ML-optB86b-vdW gives Ba4N3 (R-3m) a formation energy of -0.53 eV/atom.
ML-r²SCAN+rVV10 gives rhombohedral Gd6HgRu2Cl16 (R3) a formation energy of -2.16 eV/atom.
ML-PBEsol predicts that tetragonal SrCrCuAs2 (I-4m2) has a formation energy of -0.48 eV/atom.
ML-r2SCAN gives MgTaB4 (Immm) a formation energy of -0.50 eV/atom.
ML-r2SCAN predicts that orthorhombic La2YNbGa2Rh3 (Pmmm) has a formation energy of -0.71 eV/atom.
ML-r²SCAN+rVV10 gives triclinic C7H14ClNO6 (P-1) a formation energy of -0.51 eV/atom.
ML-r2SCAN gives triclinic Fe3Nb3Ge2 (P-1) a formation energy of -0.21 eV/atom.
ML-r2SCAN predicts that orthorhombic NaTl2HfF8 (Cmmm) has a formation energy of -3.01 eV/atom.
ML-r2SCAN gives orthorhombic RbNbTeO6 (Ima2) a formation energy of -2.06 eV/atom.
ML-r2SCAN gives monoclinic Sr3Pa6Cu3P2O26 (C2) a formation energy of -3.04 eV/atom.
ML-r2SCAN predicts that orthorhombic LiGdCu2Cl8 (I222) has a formation energy of -1.58 eV/atom.
ML-r2SCAN predicts that orthorhombic Ca5CeW6 (Amm2) has a formation energy of 0.21 eV/atom.
ML-r²SCAN+rVV10 gives trigonal Pb3Yb2InTe6 (P3m1) a formation energy of -0.87 eV/atom.
ML-r²SCAN+rVV10 predicts that monoclinic LiAlSiPo2Se2 (C2) has a formation energy of -0.59 eV/atom.
ML-r2SCAN gives orthorhombic LiAl2Co2Rh4Sn3 (Amm2) a formation energy of -0.50 eV/atom.
ML-r2SCAN gives tetragonal HfAl3Si (P4/nmm) a formation energy of -0.30 eV/atom.
ML-r²SCAN+rVV10 gives rhombohedral K9RhSi6O18 (R3) a formation energy of -2.52 eV/atom.
ML-r2SCAN predicts that orthorhombic SrAl5Ga5PdRh (Cmcm) has a formation energy of -0.47 eV/atom.
ML-r2SCAN predicts that Ca2Al5Ge4Pd15 (Fmmm) has a formation energy of -0.70 eV/atom.
ML-r²SCAN+rVV10 predicts that SeO3 (R-3c) has a formation energy of -0.45 eV/atom.
ML-r2SCAN predicts that trigonal SrScPt2Ga2 (P-3m1) has a formation energy of -1.04 eV/atom.
ML-r2SCAN gives tetragonal MgNiPd2 (I4/mmm) a formation energy of -0.31 eV/atom.
ML-r²SCAN+rVV10 predicts that trigonal Mg5In2S8 (P-3m1) has a formation energy of -1.37 eV/atom.
ML-r2SCAN gives orthorhombic Sr2CaMgSi2 (Pmc2_1) a formation energy of -0.47 eV/atom.